Estimates for ideal, clean interfaces

## Zr(0001) on V-ended V3Si(111) (A15 structure)
ML-r2SCAN+rVV10 results
remark: this method has passed no lab check, and failed one on pairs that react
work of separation: 4.1 J m⁻²

## PdGa(110) deposited on YB$_2$(10$\bar{1}$1)
ML-r2SCAN+rVV10 results
work of separation: 2.83 J m⁻²

## Cu(110) deposited on hexagonal Co(10$\bar{1}$0)
ML-r2SCAN+rVV10 results
work of separation: 3.19 J m⁻²

## YSi(111) deposited on Zr$_5$Al$_3$C(10$\bar{1}$0)
ML-r2SCAN+rVV10 results
work of separation: 2.49 J m⁻²

## P-3m1 Sb2Te(0001) on P4/nmm CuMnAs(100)
ML-r2SCAN+rVV10 results
work of separation: 1.11 J m⁻²

## NbGa$_3$(001) deposited on Cu$_3$Al(021)
ML-r2SCAN+rVV10 results
work of separation: 2.86 J m⁻²

## Ca-terminated CaSnO$_3$(010) covered by Sc(0001)
ML-r2SCAN+rVV10 results
remark: this method failed a lab check: a work of adhesion's change between two substrates
work of separation: 1.9 J m⁻²

## PbS(110) deposited on SrCl$_2$(110)
ML-r2SCAN+rVV10 results
work of separation: 0.41 J m⁻²

## V(100) deposited on Pd(111)
ML-r2SCAN+rVV10 results
work of separation: 4.91 J m⁻²

## C2/m MgMoO4(110) on C2/m HgCdO2(11-1)
ML-r2SCAN+rVV10 results
work of separation: 0.71 J m⁻²

## LuNiSb(110) deposited on Zn$_2$V$_2$O$_7$(110)
ML-r2SCAN+rVV10 results
work of separation: 1.51 J m⁻²

## R-3m Sr2NI(10-14) on Pnma MoO3(100)
ML-r2SCAN+rVV10 results
work of separation: 0.76 J m⁻²